ML-r²SCAN+rVV10 gives Sn16H18CuN10 (P-1) a predicted direct-gap volume deformation potential a$_{V}$ of 1.85 eV.
ML-r²SCAN gives Bi$_{2}$TmO$_{4}$Br (P4/mmm, no. 123) (remark: 4f levels left out) a predicted direct-gap volume deformation potential a$_{V}$ of 1.76 eV.
ML-r²SCAN gives Mg4Mn4In3GaSe12 (P4/nmm) a predicted direct-gap volume deformation potential a$_{V}$ of 2.52 eV.
ML-r²SCAN+U gives the francium thallium iron fluoride Fr$_{2}$TlFeF$_{6}$ (Fm-3m, no. 225) a predicted direct-gap volume deformation potential a$_{V}$ of 4.69 eV.
ML-r²SCAN predicts that BaCa$_{2}$Si$_{2}$O$_{7}$ (P-42$_{1}$m, no. 113) has a predicted direct-gap volume deformation potential a$_{V}$ of -5.08 eV.
ML-r²SCAN predicts that strontium zincate (Pnma, no. 62) has a predicted direct-gap volume deformation potential a$_{V}$ of -3.08 eV.
ML-r²SCAN gives Cu2Nb2O7 (C2/m) a predicted direct-gap volume deformation potential a$_{V}$ of 0.95 eV.
ML-r²SCAN predicts that Gd$_{2}$OSCl$_{2}$ (P6$_{3}$/m, no. 176) has a predicted direct-gap volume deformation potential a$_{V}$ of -0.83 eV.
ML-r²SCAN predicts that the sodium palladium fluoride Na$_{2}$PdF$_{6}$ (P-3m1, no. 164) has a predicted direct-gap volume deformation potential a$_{V}$ of -0.11 eV.
ML-r²SCAN gives AlSr$_{2}$GeAs (Pmn2$_{1}$, no. 31) a predicted direct-gap volume deformation potential a$_{V}$ of 0.62 eV.
ML-r²SCAN+rVV10 gives the gallium aluminum antimonide Ga$_{3}$AlSb$_{4}$ (P-43m, no. 215) a predicted direct-gap volume deformation potential a$_{V}$ of -6.40 eV.
ML-r²SCAN+rVV10 predicts that C$_{32}$H$_{24}$Br$_{4}$F$_{8}$O$_{10}$Zn (P-1, no. 2) has a predicted direct-gap volume deformation potential a$_{V}$ of 0.71 eV.
ML-r²SCAN+rVV10 predicts that MgCd3S4 (Amm2) has a predicted direct-gap volume deformation potential a$_{V}$ of -2.59 eV.
ML-r²SCAN+rVV10 predicts that Cu$_{2}$Ba$_{3}$Cs$_{2}$Sb$_{2}$S$_{10}$ (P6$_{3}$/mmc, no. 194) has a predicted direct-gap volume deformation potential a$_{V}$ of 0.52 eV.
ML-r²SCAN+rVV10 predicts that the mercury magnesium telluride HgMgTe$_{2}$ (Pmn2$_{1}$, no. 31) has a predicted direct-gap volume deformation potential a$_{V}$ of -3.17 eV.